Formula & Symmetry & Functional & Smallest vertical gap relative to the band gap E$_g$, both from DD-r2SCANH [eV] \\
\hline
H$_9$C$_{10}$SN & P$\bar{1}$, no. 2 & ML-DD-r2SCANH with spin-orbit coupling & 0.061 \\